Output of a DFT surrogate (not first-principles results)

* YNiAl6 (110) surface (#123): ML-r2SCAN meta-GGA workfunction 4.19 eV
* MoCo3 (10-12) surface (#166): ML-r2SCAN meta-GGA workfunction 4.46 eV